Estimated by a model fitted to DFT

Q: What does ML-predicted DFT-HSE06 give for the Mg-As pair (Mg_{Hf}–As_{Hf}) in monoclinic HfO2?
A: The pair binding energy for neutral defects (energy released on pairing) is 2.64 eV.

Q: What does ML-DFT-HSE06 give for W on B's site next to Zn on B's site in BN [F-43m]?
A: The pair binding energy for W_{B}^× + Zn_{B}′ ⇌ (W_{B}-Zn_{B})′ (energy released on pairing) is 0.46 eV.

Task: estimate the ML-predicted DFT-HSE06 result for the Fe-Ta pair (Fe_{i}–Ta_{Sn}) in alpha-SnO [P4/nmm, no. 129].
Answer: pair binding energy for Ta_{Sn}^• + Fe_{i}^•• ⇌ (Ta_{Sn}-Fe_{i})^••• (energy released on pairing) -0.36 eV

Task: estimate the estimated DFT-HSE06 result for the Cr-Hf pair (Cr_{i}–Hf_{Si}) in alpha-quartz SiO2.
Answer: pair binding energy for neutral defects (energy released on pairing) 0.61 eV